{"compound": "half-Heusler PtSmSb", "method": "ML-r²SCAN+rVV10 and r²SCAN", "max. polar LO freq. [cm⁻¹]": 161}
{"compound": "Ga₃Sr", "space_group": "C2/m", "method": "ML-r2SCAN", "absorption cross section per unit volume of a small sphere in water from 700 to 1350 nm [μm²/μm³]": 4.24}
{"compound": "MnTe5", "space_group": "Cmmm", "method": "ML-r²SCAN+rVV10", "density of states at the Fermi level [per eV per atom]": 0.361}
{"compound": "Zn3BeS4", "space_group": "I-42m", "system": "Zn on S's site", "method": "ML-r²SCAN with HSE06 band edges", "remark": "further charges may be stable", "donor ionization energy (0/+1) [eV]": 1.79}
{"compound": "TiPa₃Se₄", "space_group": "P6₃/mmc", "method": "ML-r2SCAN", "N(EF) [per eV per atom]": 0.682}
{"compound": "Co₂BaGe₃", "space_group": "P2₁/c", "method": "ML-r2SCAN", "universal anisotropy index (5G_V/GR + KV/KR − 6)": 0.74}
{"compound": "Ir₄Si₅(001)/FePt(001) stack", "method": "ML-r²SCAN+rVV10", "contact potential difference [eV]": -0.07}
{"compound": "Zr2ScCd15Pd18", "space_group": "Immm", "method": "ML-r2SCAN", "N(EF) [per eV per atom]": 0.325}
{"compound": "ZnAl2GeAs4", "space_group": "Cmc21", "method": "ML-r2SCAN", "Fröhlich electron-phonon coupling parameter for holes": 0.173}
{"compound": "NaNdW2O8", "space_group": "C2/m", "method": "ML-r²SCAN shifted to the HSE06 gap", "remark": "4f levels left out", "predicted absorption onset relative to the band gap [eV]": 0.177}
{"compound": "CdZr₃O", "space_group": "Cmcm", "method": "ML-r2SCAN", "elastic modulus [GPa]": 174}
{"compound": "TiGeO4", "space_group": "F-43m", "system": "N on O's site", "method": "ML-HSE06", "remark": "further charges may be stable", "(-1/0) charge transition level below the CBM [eV]": 2.74}